Values estimated by a neural network for known or invented materials (not first-principles results):

When Y₂MgNiO₆ (P2₁/c, #14) is calculated with ML-DFT (r2SCAN), the bulk modulus B0 is 179 GPa. We ran ML-DFT (r2SCAN) on TaFe₆Au (R3̄m, #166) and found that its modulus of rigidity (G) is 69 GPa. We ran ML-r²SCAN+rVV10 with HSE06 band edges on RbAgO(110) (I4/mmm) on top of KN₃(101) (I4/mcm) and found that its valence band lineup (RbAgO measured from KN₃) is 1.11 eV. When CuAu(101) on HfC(110) (rock salt structure) is calculated with ML-r²SCAN+rVV10 (remark: this method failed a lab check), the ideal work of separation (W_sep) is 3.28 J/m^2. When RbNbO(SeO4)2 (Pnma) is calculated with ML-DFT (r2SCAN), the hole effective mass mh* is 11.1 m₀. We ran ML-r²SCAN with HSE06 band edges on the point defect Bi_S in ZnS (zinc sulfide) (R3m, #160) (in the growth limit that most favours this defect) (remark: further charges may be stable) and found that its E_form (EF at midgap) is 2.14 eV. We ran ML-DFT (r2SCAN) on the Rh₃Se₈/diamond(111) interface and found that its interfacial energy is 3.70 J/m^2. When TaMn6FeNi12 (C2/m) is calculated with ML-DFT (r2SCAN), the intraband plasma frequency is 2.78 eV. When a film of Cr(110) on ThO₂(110) is calculated with ML-r²SCAN+rVV10 with HSE06 band edges, the Schottky barrier Φn is 2.03 eV. When non-crystalline Ge₄Si₂Te₉₄ is calculated with ML-r²SCAN with HSE06's shift (remark: a learned potential made the glass; this method failed a lab check), the predicted Tauc gap energy ET is 0.51 eV. When the largely disordered CaMo–amorphous HfO₂ interface is calculated with ML-DFT (r2SCAN) (remark: a learned potential made the glass), the unrelaxed work of adhesion is 3.37 J/m^2. When a-Ni₆₂P₂₅Nb₉W₄ is calculated with ML-DFT (r2SCAN) (remark: a learned potential made the glass), the formation energy relative to the pure elements is -0.39 eV/atom. We ran ML-DFT (r2SCAN) on the TaNi₂Ga/BP(110) interface and found that its interfacial energy is 1.55 J/m^2. We ran ML-DFT (r2SCAN) on IrPd₃Ge₄ (Pm, #6) and found that its intraband plasma frequency is 3.90 eV. When In0.5Ga0.5As/In0.875Al0.125As0.5625P0.4375 on InAs0.3125P0.6875(110) is calculated with ML-HSE06+SOC (remark: this method failed a lab check), the valence band lineup (In₀.₅Ga₀.₅As measured from In₀.₈₇₅Al₀.₁₂₅As₀.₅₆₂₅P₀.₄₃₇₅) is 0.26 eV. When BaIn₂Pd₂Ga₂ (R3̄m, #166) is calculated with ML-DFT (r2SCAN), the intraband plasma frequency is 5.00 eV.